Ga2O3 [C2/m], Sc on Ga's site | ML-r2SCAN (remark: further charges may be stable) | trap level Et − Ev (-1/0): 4.80 eV
BeTiN2 [Pna21], neutral N vacancy, N-rich | ML-r2SCANh | formation energy: 4.19 eV
RhFeF6 [R-3], interstitial F | ML-HSE06 (remark: further charges may be stable) | trap level Et − Ev (0/+1): 0.49 eV
Ca₉Zn₂Pd₄Rh₂Au [P2₁/m, #11] | ML-r2SCAN | estimated electronic band gap: 0.00 eV
Cu₂ZrO₅ [I4/mcm, #140] | ML-r2SCAN | bulk modulus B0: 159 GPa
Y₃Zr₆Zn₁₁Sn₃ [C2/m, #12] | ML-r2SCAN | formation energy: -0.44 eV atom⁻¹
a-SiO₂ covered by Ag₃Ru | ML-r2SCAN (remark: a learned potential made the glass) | unrelaxed work of separation: 0.17 J m-2
Mn₄Pd₃Co [I4/mmm, #139] | ML-r2SCAN | formation energy: -0.38 eV atom⁻¹
WRh₆Zn [P4/mmm, #123] | ML-r2SCAN | elastic shear modulus: 133 GPa
MgPdCd2 [P4/mmm] | ML-r2SCAN | estimated electronic band gap: 0.00 eV
CaTiSn₃O₉ [P6̄c2, #188], neutral O vacancy (V(O)), O-rich limit | ML-r2SCAN | formation energy: 3.93 eV
amorphous Hf80Nb11Al9 oxide | ML-r2SCAN (remark: a learned potential made the glass) | ε(0): 19.0